Machine-learning estimates, not calculations

According to ML-predicted r2SCAN+rVV10, Pm-3m FeCo(110) on Cmcm HfSi2(001) has a work of separation W_sep of 4 J/m2.